Learned estimates of DFT results

ML-RPBE run on hexagonal Mn2Mo in P6_3/mmc, (0001) surface finished: RPBE ΔE_ads(*S) = -2.50 eV
ML-r2SCAN run on Sc2SiAl4Ge2 in I4/mmm, (001) surface finished: adsorption energy of OH calculated with the r²SCAN functional = -0.99 eV
ML-RPBE run on Nb2CrOs in Fm-3m, (331) surface finished: RPBE ΔE_ads(*C) = 0.93 eV
ML-r2SCAN run on rhombohedral Ba4Ca8Sr in R-3m, (0001) surface finished: adsorption energy of NH3 calculated with the r²SCAN functional = -0.79 eV
ML-r2SCAN run on monoclinic Ni3Si4 in C2/m, (001) surface finished: adsorption energy of CH3 calculated with the r²SCAN functional = -0.04 eV
ML-RPBE run on orthorhombic GeLa4Si3 in Pmm2, (010) surface finished: RPBE ΔE_ads(*H) = -0.47 eV
an ML model of the study of adsorption in HSE06 (starting from r2SCAN's structures) run on orthorhombic Au3PSr2 in Pmm2, (210) surface finished: HSE06 adsorption energy of COOH = -1.10 eV
an ML model of the study of adsorption in HSE06 (starting from r2SCAN+rVV10's structures) run on cubic C4Nb3Ti in Pm-3m, (100) surface finished: adsorption energy E_ads of H at the HSE06 level = 0.15 eV